## Pna21 ZnSiN2(010) on P21/c As2S3(010)
ML-r2SCAN+rVV10 results
remark: this method failed a lab check
work of separation: 0.57 J/m²

## tetragonal Pd₄S(001) deposited on 4H SiC(0001)A
ML-r2SCAN+rVV10 results
remark: this method failed a lab check
work of separation: 4.22 J/m²

## cubic NiMnSb(111) deposited on cubic Rb₂Se(111)
ML-r2SCAN+rVV10 results
remark: this method failed a lab check
work of separation: 0.73 J/m²

## orthorhombic Ni₂Si(101) deposited on tetragonal AlGaAs₂(100) [zincblende (110)]
ML-r2SCAN+rVV10 results
remark: this method failed a lab check
work of separation: 1.95 J/m²